# Predictions of a model fitted to DFT for known or invented materials

[ML-r2SCAN with HSE06's shift] amorphous Si51Al33K16 oxide (remark: a learned potential made the glass; this method failed a lab check): predicted Tauc band gap = 6.34 eV
[ML-r²SCAN] KMnTc₂O₈ in P3̄m1: predicted band gap Eg = 0.00 eV
[ML-r²SCAN] crystalline W₃Tc/amorphous Al₂O₃, with 7 O/nm² at the interface (remark: a learned potential made the glass; this method failed a lab check): effective metal work function = 4.99 eV
[ML-RPBE] Cu7Ag in Pmmm, (001) surface: ΔE_H (RPBE) = -0.06 eV
[ML-r2SCAN+rVV10] HfOTc in I4/mmm (remark: without LO-TO splitting): highest phonon wavenumber at q = 0 (without LO–TO splitting) = 514 cm⁻¹
[ML-r²SCAN] Sr2LaNbO6 in C2/c: me* = 1.21 m0
[ML-r2SCAN+rVV10] Hf₀.₇₇Si₀.₂₃O₀.₅₆N₀.₉₆ glass (remark: a learned potential made the glass): elastic modulus = 166 GPa
[ML-r2SCAN+rVV10] SrLa5ZnW2O13Br5 in P-1, (010) surface: specific surface energy = 0.46 J m⁻²
[ML-r2SCAN+rVV10] Ta2V3Rh in P63/mmc: modulus of elasticity in shear = 91 GPa
[ML-r²SCAN] Ta5W4B2 in Cmmm, (130) surface: workfunction = 4.47 eV
[ML-r²SCAN] K₂Ni₁₂As₇ in P6̄: plasma frequency = 2.47 eV
[ML-r²SCAN] NaPb₂I₃Cl₂ in Cmcm: predicted band gap Eg = 2.81 eV